{"formula": "CdSe/Al0.0625In0.9375As heterojunction, strained to InAs (110)", "xc": "ML-HSE06+SOC", "remark": "this method failed a lab check", "electron barrier from the first layer into the second [eV]": -0.21}
{"formula": "ScAlCO", "sg": "P63mc", "xc": "ML-r2SCAN", "electronic permittivity by r2SCAN": 7.00}
{"formula": "La2Si2O7", "sg": "P2_1/c, no. 14", "case": "neutral oxygen monovacancy, O-rich growth conditions", "xc": "ML-r2SCAN", "defect formation energy [eV]": 5.72}
{"formula": "crystalline Sc3Tl on Al2O3, with 2 O/nm² at the interface", "xc": "ML-r2SCAN", "remark": "a learned potential made the glass", "unrelaxed work of separation [J/m²]": 3.74}
{"formula": "In0.5Ga0.5As0.9375Sb0.0625/In0.5625Ga0.4375As0.9375Sb0.0625 heterojunction, strained to In0.8125Ga0.1875P (001)", "xc": "ML-HSE06+SOC", "remark": "this method failed a lab check", "electron barrier from the first layer into the second [eV]": -0.04}
{"formula": "amorphous 78PbO–22Ta2O5 (mol%)", "xc": "ML-r2SCAN+rVV10", "remark": "a learned potential made the glass", "density [g/cm³]": 8.24}
{"formula": "amorphous Ba31Hf26B23Si20 oxide", "xc": "ML-r2SCAN+rVV10", "remark": "a learned potential made the glass", "Young's modulus [GPa]": 60}
{"formula": "Y7AuSe5", "sg": "Cmcm", "xc": "ML-r2SCAN", "bulk modulus [GPa]": 79}
{"formula": "MgS0.75Se0.0625Te0.1875/Si0.46875Ge0.53125 on Ge(110)", "xc": "ML-HSE06+SOC", "remark": "this method failed a lab check", "hole barrier from the first layer into the second [eV]": -1.75}
{"formula": "Zr2N2Po", "sg": "P-4m2", "xc": "ML-HSE06", "estimated band gap [eV]": 0.50}
{"formula": "Cs2PuO2F4", "sg": "C2/m, no. 12", "xc": "ML-r2SCAN+rVV10 and HSE06", "static permittivity": 6.19}
{"formula": "Al3Ga2CuTeS6", "sg": "I-43m, no. 217", "xc": "ML-r2SCAN+rVV10", "hole mass [m_e]": 3.15}
{"formula": "SrInNbS5", "sg": "C2/c", "xc": "ML-r2SCAN", "hole mass [m_e]": 1.16}
{"formula": "SrBi2Se3S", "sg": "P222, no. 16", "xc": "ML-HSE06 with spin-orbit coupling", "estimated band gap [eV]": 1.04}
{"formula": "CsHg2F5", "sg": "Cmmm, no. 65", "xc": "ML-r2SCAN", "electronic permittivity": 2.95}
{"formula": "BaPd4Ga6", "sg": "P-6m2", "xc": "ML-r2SCAN", "plasma frequency [eV]": 5.02}